Surrogate-model predictions

Within ML-estimated r2SCAN+rVV10, Pm-3m YPt3(110) on R-3m KNdS2(10-14) (remark: this method failed a lab check: work of separation) is found to have a work of separation of 1.79 J/m^2.
Within ML-estimated r2SCAN+rVV10, tetragonal Hf$_{5}$Te$_{4}$ (110) deposited on rhombohedral RbLuS$_{2}$ (10$\bar{1}$1) (remark: this method failed a lab check: work of separation) is found to have a work of separation of 0.96 J/m^2.
rhombohedral PdCoO$_{2}$ (0001) deposited on tetragonal Bi$_{2}$O$_{2}$Se (101) was studied in ML-estimated r2SCAN+rVV10 (remark: this method failed a lab check: work of separation), where its work of separation equals 2.25 J/m^2.
Within ML-estimated r2SCAN+rVV10, the In$_{2}$O$_{3}$ (01$\bar{1}$2) (corundum type)/CoAl (110) interface (remark: this method failed a lab check: a work of adhesion's change between two substrates) is found to have a work of separation of 2.12 J/m^2.
tetragonal NbP (001) deposited on tetragonal MoO$_{2}$ (001) was studied in ML-estimated r2SCAN+rVV10, where its work of separation equals 3.74 J/m^2.
Within ML-estimated r2SCAN+rVV10, fcc Ni (110) deposited on body-centered tetragonal In (101) is found to have a work of separation of 3.02 J/m^2.
Within ML-estimated r2SCAN+rVV10, Fm-3m HoN(100) on Pnnm OsSb2(101) is found to have a work of separation of 1.44 J/m^2.
CuZn(110) on KBr(001) (rock salt structure) was studied in ML-estimated r2SCAN+rVV10 (remark: this method failed a lab check: a work of adhesion's change between two substrates), where its work of separation equals 0.36 J/m^2.
Within ML-estimated r2SCAN+rVV10, I4/mmm Sr4P2O(001) on R-3c Al2O3(11-23) is found to have a work of separation of 2.04 J/m^2.
Within ML-estimated r2SCAN+rVV10, tetragonal MoO$_{2}$ (101) deposited on B2 TiTc (110) is found to have a work of separation of 3.66 J/m^2.
Within ML-estimated r2SCAN+rVV10, rock-salt NaH (100) deposited on trigonal CaMg$_{2}$Bi$_{2}$ (0001) is found to have a work of separation of 0.56 J/m^2.
Within ML-estimated r2SCAN+rVV10, the Ti-terminated 211 MAX-type Ti$_{2}$SnC (0001)/Tl (0001) interface (remark: this method has passed no lab check, and failed one on pairs that react) is found to have a work of separation of 2.32 J/m^2.
Im-3m Mo(100) on F-43m CdSe(100) was studied in ML-estimated r2SCAN+rVV10 (remark: this method failed a lab check: work of separation), where its work of separation equals 2.39 J/m^2.
Within ML-estimated r2SCAN+rVV10, cubic LiBr (110) deposited on rhombohedral MoS$_{2}$ (0001) is found to have a work of separation of 0.21 J/m^2.
tetragonal CuAl$_{2}$ (110) deposited on rhombohedral B (10$\bar{1}$1) was studied in ML-estimated r2SCAN+rVV10 (remark: this method failed a lab check: work of separation), where its work of separation equals 3.08 J/m^2.
P63/mmc NiSb(10-11) on F-43m AlAs(100) was studied in ML-estimated r2SCAN+rVV10 (remark: this method failed a lab check: work of separation), where its work of separation equals 1.87 J/m^2.